Note: every value here is a machine-learned estimate of the named method's result; none was calculated or measured. Some random noise has been added.

ML-r2SCAN | TaN(110) (rock salt structure) coated with Pb(001), with S at 1.22 monolayer coverage at the boundary (remark: not checked against measurements) | relaxed interfacial work of separation | about 0.3 J/m2
This section concerns delafossite-type PtCoO2(11-20) covered first with B at 13.9 atoms per nm² and then with W(110) (remark: this method has passed no lab check, and failed one on pairs that react), whose work of separation (relaxed, with the impurity staying on whichever surface gives the lower energy) in ML-r2SCAN+rVV10 is 3.65 J/m2.
ML-r2SCAN puts the relaxed separation work (lower of the values for leaving the impurity on the film or on the substrate) for the Sn(100)/LiTaO3(10-10) (lithium niobate structure) junction incorporating 4.3 atoms of H per square nanometre (remark: not checked against measurements) at 0.1 J/m2.
Question: For a film of RuAl(110) on CrB-type TaB(111) with C at 3/4 monolayer coverage at the interface (remark: not checked against measurements), what is the relaxed work of separation (impurity left on the energetically preferred surface) in ML-r2SCAN? Answer: 2.8 J/m2.
At the ML-r2SCAN level, the work of separation after relaxation for an overlayer of Ir(001) on Li2CO3(001) (zabuyelite structure) with 1.3e15 atoms/cm² of Mn at the buried interface (remark: not checked against measurements) is 1.0 J/m2.
[ML-r2SCAN] The separation energy per unit area (after relaxation, impurity kept on the side that minimizes the energy) for NiAl(110) on BeAl2O4(100) (olivine structure) with B at a coverage of 1/3 ML between them (remark: not checked against measurements) is 1.1 J/m².
As for Pd(001) deposited over 2.8 Cl atoms per square nanometre on YTaO4(010) (M′-fergusonite structure) (remark: this method failed a lab check: a work of adhesion's change between two substrates), the relaxed adhesion energy (work per area to split the interface, minimized over which surface keeps the impurity) with ML-r2SCAN+rVV10 comes out at 0.3 J/m².
With ML-r2SCAN+rVV10, the work of adhesion (energy per area to part the interface into relaxed surfaces, leaving the impurity where the energy is lower) for the Zn(0001)/B-ended CuAl2-type W2B(001) boundary decorated with O at 3.2 atoms per nm² (remark: this method has passed no lab check, and failed one on pairs that react) is 1.41 J/m².
What does ML-r2SCAN+rVV10 give for the interfacial work of separation of Ir(001) on TiO2(100) (rutile structure) with a sheet density of 1.2e15 P atoms per cm² where the two meet (remark: this method failed a lab check: a work of adhesion's change between two substrates)? 0.4 J/m2.
If ML-r2SCAN+rVV10 is used for the Ir(111)/RuB2(110) (ruthenium diboride structure) junction incorporating 0.27 ML of Zr (remark: this method has passed no lab check, and failed one on pairs that react), the resulting relaxed film-substrate work of separation is about 3.7 J/m2.
The predicted work of separation (relaxed separated slabs minus the joined interface, per unit area, with the impurity on its preferred side) for Ir(001) bonded to RuO2(110) (rutile structure) with 11.5 atoms/nm² of C in between (remark: not checked against measurements), using ML-r2SCAN, is 2.6 J/m2.
The relaxed adhesion energy (work per area to split the interface, minimized over which surface keeps the impurity) that ML-r2SCAN assigns to Ga(010)/TiO2(110) (rutile structure) with P at a dose of 4.4e14 cm^-2 between film and substrate (remark: not checked against measurements) is 0.6 J/m².
At the ML-r2SCAN+rVV10 level, the relaxed adhesion energy (work per area to split the interface, minimized over which surface keeps the impurity) for Sn(100) on TiSi2(001) (C54 structure) with O at an areal density of 12.8 nm^-2 between them (remark: this method has passed no lab check, and failed one on pairs that react) is about 0.23 J/m2.
According to ML-r2SCAN+rVV10, the relaxed separation work (lower of the values for leaving the impurity on the film or on the substrate) for the Pb(001)/Y2SiO5(001) (X2 oxyorthosilicate structure) interface after the addition of S at a dose of 8.3e14 cm^-2 (remark: this method failed a lab check: a work of adhesion's change between two substrates) equals 0.8 J/m2.
Here the relaxed adhesion energy (work per area to split the interface, minimized over which surface keeps the impurity) for a layer of Sn(100) on a substrate of B-ended aluminium diboride-type ZrB2(0001) with 6.2 Si atoms per square nanometre sandwiched between them (remark: not checked against measurements) is given by ML-r2SCAN as 0.8 J/m2.
